formula & space group & system & method & remark & result \\
\hline
Tl3Al3TiNd5 & I4/mcm, no. 140 & - & ML-r²SCAN & - & imaginary part of the interband dielectric function at 2 eV 20 \\
amorphous silicon magnesium oxynitride (Mg/(Si+Mg) = 0.1, N/(N+O) = 0.48) & - & - & ML-r2SCAN with HSE06's shift & a learned potential made the glass; this method failed a lab check & n (λ = 633 nm) 1.77 \\
cubic SnF3(100)/tetragonal BaSrTi2O6(100) [perovskite (110)] heterojunction & - & - & ML-r2SCAN+rVV10 with HSE06 band edges & - & conduction-band offset (SnF3 minus BaSrTi2O6) 0.9 eV \\
Ga2Co4MnV & R-3m, no. 166 & - & ML-r²SCAN & - & CIE 1976 lightness 80 \\
F3CuAl4 & Pmmn, no. 59 & - & ML-r²SCAN & - & imaginary part of the interband dielectric function at 3 eV 10 \\
Lu12SiO20 & I23 & at 300 K & ML-r²SCAN & - & anharmonic phonon linewidth as a percentage of phonon frequency (weighted by heat capacity) 2.3 \\
Ga4CuIr & I41/amd, no. 141 & - & ML-r²SCAN & - & imaginary part of the interband dielectric function at 1.25 eV 27 \\
LiVO4H2 & C2/c, no. 15 & neutral Li monovacancy, at the Li-rich extreme & ML-r²SCAN & - & net magnetic moment change Δμ 1.0 μ_B \\
amorphous Al0.47Si0.42Mg0.11O1.655 & - & - & ML-r2SCAN+rVV10 & a learned potential made the glass & average number of nearest neighbors per cation 4.3 \\
MoHgTi4Sr4O15 & P42mc, no. 105 & - & ML-r2SCAN+U & - & vibrational free energy at 298 K 26 meV per atom \\
MoK4O5 & I4, no. 79 & - & ML-r²SCAN & - & D_calc 3.1 g/cm3 \\
LiSn2PdAuO & Pnc2 & - & ML-r²SCAN & - & unscreened Drude ħω_p 4.2 eV \\